Estimated by a model fitted to DFT

estimated r2SCAN+rVV10 predicts that L10 platinum manganese (101) on orthorhombic niobium monoboride (010) has a work of separation of 4.01 J/m².

estimated r2SCAN+rVV10 gives cubic carbon(110) on Ruddlesden-Popper Ba$_{2}$ZrS$_{4}$(001) a work of separation of 0.96 J/m².